Estimates, from a fitted model

ML-estimated Debye temperature [K]:
InPCo3: 370
Zr2Mn17: 420
YbAg3I3Br3: 100
Rb3ZnH5: 220
Er2Co12Si7 (P63/m): 500
NTaTiV: 420
LaZr9In3: 260
PrPtCl: 220